| Crystal | Symmetry | Functional | Remark | Result |
|---|---|---|---|---|
| Pd(111)/ML SnS2 contact | - | ML-r²SCAN+rVV10 | - | unrelaxed work of adhesion 1.82 J/m2 |
| tetragonal CuAl2(110)/rhombohedral NaScO2(10-14) contact, coincidence cell 2 | - | ML-r²SCAN+rVV10 with HSE06 band edges | this method failed a lab check | φ_Bn 1.68 eV |
| monoclinic Ca2LaIrO6 | #14 | ML-r2SCAN meta-GGA | - | shear modulus μ 47.6 GPa |
| stack with a mixed oxide of indium (50%) and yttrium (50%) between amorphous SiO2 and amorphous HfO2 | - | ML-r2SCAN meta-GGA | a learned potential made the glass; this method failed a lab check; the HfO2 is largely crystalline | V_th shift -0.263 V |
| orthorhombic V5Ru6Pt | #71 | ML-r2SCAN meta-GGA | - | formation enthalpy -0.30 eV atom⁻¹ |
| monoclinic Tl2BaThSe4 | #10 | ML-r²SCAN+rVV10 | - | effective mass of holes 0.43 mₑ |
| cubic TiPt3 | #221 | ML-r2SCAN meta-GGA | - | resistivity ρ at 300 K 16.2 μΩ-cm |
| W3Re/a-Al2O3 interface | - | ML-r2SCAN meta-GGA | a learned potential made the glass | unrelaxed W_sep 2.52 J/m2 |